crystal & symmetry & case & method & remark & result \\
\hline
CrFrS4 & #125 & - & ML-HSE06 hybrid DFT & - & predicted bandgap 1.9 eV \\
RuIn6Si2O8 (100) surface & #225 & - & ML-r2SCAN+rVV10 & - & ionization potential (IP) 4.7 eV \\
1L MoSe2/Ir (111) interface & - & - & ML-r2SCAN+rVV10 with HSE06 band edges & this method failed a lab check & n-type SBH 0.9 eV \\
W2Sn2MgBaO12 & #14 & temperature: 300 & ML-r2SCAN meta-GGA & - & κL (avg., isotopically pure, 300 K, r2SCAN-BTE) 2.8 W/mK \\
InZn7Sm8Sb16 & #119 & - & ML-DFT (PBEsol) & - & shear modulus 32 GPa \\
In0.0625Al0.9375As0.625P0.375/Ga0.25Al0.75As, pseudomorphic on In0.25Al0.75P(001) & - & - & ML-HSE06 with spin–orbit coupling & this method failed a lab check & barrier height for holes going from In0.0625Al0.9375As0.625P0.375 to Al0.75Ga0.25As -0.3 eV \\
C5H15NO7As2 & P-1 & - & ML-r2SCAN+rVV10 & - & effective hole mass 14 m_0 \\
AcO2 & R-3m & - & ML-r2SCAN meta-GGA & - & electron effective mass 0.8 m_0 \\
RuW5Ta6 & #166 & - & ML-r2SCAN meta-GGA & - & predicted bandgap 0.0 eV \\
NpRb2I5Cl & #107 & - & ML-r2SCAN+rVV10 & - & predicted bandgap 1.3 eV \\
Hf in contact with O-terminated diamond (100) & - & - & ML-r2SCAN meta-GGA & - & specific interface energy γi -6.2 J/m2 \\
a-Ge71Si4Te16S9 (at.%) & - & - & ML-r2SCAN+rVV10 & a learned potential made the glass & ρ 5.0 g/cm^3 \\
Au2S2O7 & #15 & - & ML-r2SCAN meta-GGA & - & formation enthalpy -0.8 eV per atom \\
a-(Ta2O5)0.7(Al2O3)0.3 & - & - & ML-r2SCAN+rVV10 & a learned potential made the glass & ρ 6.6 g/cm^3 \\
amorphous Ni31Zr29P40 & - & - & ML-r2SCAN meta-GGA & a learned potential made the glass & ρ 6.2 g/cm^3 \\
Cs2As2O5 & #1 & - & ML-r2SCAN meta-GGA & - & bulk modulus 18 GPa \\
Zn2Ni5Fe (041) surface & #55 & - & ML-r2SCAN meta-GGA & - & electron work function 4.8 eV \\
La2Si2O7 & C2/m & Ca on La's site, in the growth that favours it most & ML-r2SCAN with HSE06 band edges & further charges may be stable & formation energy ΔEf with the Fermi level at the center of the bandgap 0.0 eV \\
NaNiOsO4 & Pmc21 & at 300 K & ML-r2SCAN+U & - & lattice thermal conductivity without isotope scattering 7 W/mK \\
Cu (001) on In2O3 (110) (bixbyite type) & - & - & ML-r2SCAN+rVV10 & this method failed a lab check & reversible work per unit area to separate the interface into two free surfaces 1.7 J/m2 \\
In4ZnAu & #123 & - & ML-r2SCAN meta-GGA & - & formation enthalpy -0.2 eV per atom \\
a-(Ga2O3)0.183(ZnO)0.367(SnO2)0.32(SrO)0.13 & - & - & ML-r2SCAN meta-GGA & a learned potential made the glass & static relative permittivity 13 \\
Rb9AgTe2O3 & R32 & - & ML-r2SCAN+rVV10 & without LO-TO splitting & ω_max(Γ) 378 cm-1 \\
EuIr3 & Pm-3m & (111) surface & ML-r2SCAN meta-GGA & - & H2O adsorption energy (r2SCAN) -0.8 eV \\
W2B in contact with Si (110) & - & - & ML-r2SCAN with HSE06 band edges & this method failed a lab check & n-type SBH 0.5 eV \\
Hf4AlGeN2 & P-6m2 & (10-10) surface & ML-r2SCAN meta-GGA & - & surface formation energy 1.7 J/m2 \\
CsGaSe2 & I-42d & - & ML-r2SCAN meta-GGA & - & formation enthalpy -1.1 eV per atom \\
LuPO4 (100)/CuGaS2 (101) junction & - & - & ML-r2SCAN+rVV10 with HSE06 band edges & - & barrier height for holes going from LuPO4 to CuGaS2 -3.6 eV \\
amorphous As43Sn9Ge2Ga19Se27 & - & - & ML-HSE06 hybrid DFT & a learned potential made the glass & predicted band gap excluding tail states 1.8 eV \\
La10IrAuS8 & C2/m & - & ML-HSE06 hybrid DFT & - & predicted bandgap 0.0 eV \\
Si covered by Y0.6Ga0.4O1.5 & - & - & ML-r2SCAN with hybrid band edges & a learned potential made the glass; this method failed a lab check & barrier height for electrons going from Si to Y0.6Ga0.4O1.5 1.0 eV \\
1L WSi2N4/ZrSiTe interface & - & - & ML-r2SCAN+rVV10 with HSE06 band edges & this method failed a lab check & n-type SBH 1.9 eV \\